Cu3Hg2PaTe12Zn6 (space group P-43m), at a temperature of 300 K | ML-r2SCAN | phonon thermal conductivity (κph) 1.75 W/m-K
K2RbTaTe4 (space group I-42m) | ML-r²SCAN+rVV10 | effective mass of electrons in the (001) plane 0.82 m_e
Ba5Ni4Sr (space group C2/m) | ML-r2SCAN | cohesive energy of the solid 3.08 eV/atom
RaRb4Te8 (space group P2/m) | ML-HSE06 | predicted direct gap Eg^dir 1.28 eV
BiFe6O8 (space group Fm-3m) | ML-r2SCAN | vibrational free energy at 298 K 24 meV/atom
C2Ca4NNa3 (space group C2/c) | ML-r2SCAN | reflectance at 450 nm 33.8 %
I2Sc2SeTe (space group Pm) | ML-r²SCAN+rVV10 | DOS effective mass m*_DOS (holes) 0.88 m_e
Tc3Ti4Zn (space group Pmmm) | ML-r2SCAN | reflectance at 633 nm 54.8 %
NSeTa (space group R-3m) | ML-r²SCAN+rVV10 | net spin moment 0.000 μB per atom
Mn2PtSrTe6 (space group P-3m1), neutral Vac_{Mn}, Mn-rich limit | ML-r2SCAN | ΔEf without atomic relaxation 1.92 eV
Al3Ga5O3Te9 (space group P31m) | ML-r2SCAN | Debye characteristic temperature from the first moment of the phonon spectrum 374 K
Br9Ga2Rb3 (space group P-3m1) | ML-r²SCAN+rVV10 | V/N 31.5 Å^3/atom
Fe40TiZn7 (space group P-42m) | ML-r2SCAN | product of electrical resistivity ρ and carrier mean free path λ 13.4 ×10⁻¹⁶ Ω m²
Bi12Ca2Ga10In3Sn (space group P4/mmm) | ML-r2SCAN | predicted SOC-corrected band gap 0.00 eV
MgN2Zr (space group Pmmn), at a temperature of 300 K | ML-r2SCAN | frequency at which the normalised accumulated lattice thermal conductivity reaches 50% 90 cm-1
Mn3RhP2 (space group Pmc21) | ML-r2SCAN | reflectance at 650 nm 52.2 %
AgGa2Pd2Y (space group P-3m1) | ML-r2SCAN | ε″ (interband, 1.5 eV) 14.2
AgAu3Bi (space group P21/m) | ML-r²SCAN+rVV10 | absorption cross section per unit volume of a small sphere in water from 700 to 1350 nm 3.65 μm²/μm³
AgCl6CsTh (space group P-31c) | ML-r²SCAN+rVV10 | in-plane (ab) hole effective mass 23.4 m_e
Cr3O5Rb (space group C2/m) | ML-r2SCAN | cohesive energy of the solid 5.13 eV/atom
Cu2F16HgLi4Pd (space group Pna21) | ML-r2SCAN | effective LO phonon energy ħω_LO 44.9 meV
Na2CaThO4 (space group P2/m) | ML-r²SCAN+SOC | valence-band spin-splitting energy 0.00 meV
AuCu4Pd7 (space group P-3m1) | ML-r2SCAN | minimum unscreened plasma energy over polarizations 4.05 eV
CoIrPSi (space group P4/nmm) | ML-r2SCAN | width of the photon-energy range with hyperbolic dispersion 0.000 eV
CdCu2GeS2Se2 (space group Fmm2), Mg_{Cu} | ML-HSE06 (remark: further charges may be stable) | (+/0) defect level below the bottom of the conduction band 0.01 eV
GeNiTi2 (space group P21/m) | ML-r2SCAN | reflectance at 450 nm 47.6 %
V(110) deposited on FeSi-type RhSi(001) | ML-r²SCAN+rVV10 (remark: this method failed a lab check) | adhesion work (no more than twice the surface energy of the metal) 4.48 J m⁻²
BaO3 (space group Pc) | ML-r²SCAN+rVV10 | pressure derivative of the band gap -4 meV/GPa
Rb4S4Sn (space group P42/nmc) | ML-r²SCAN+rVV10 shifted to the HSE06 gap | double refraction for 589 nm light 0.0097
Al7GaN8 (space group Cm) | ML-r2SCAN | r2SCAN-calculated gap in the absence of spin-orbit effects 4.62 eV
AuHfTm (space group P63mc) | ML-r2SCAN | K/G 2.25
Lu(SeO3)Br (space group Pnma) | ML-r2SCAN | r2SCAN-calculated gap in the absence of spin-orbit effects 4.60 eV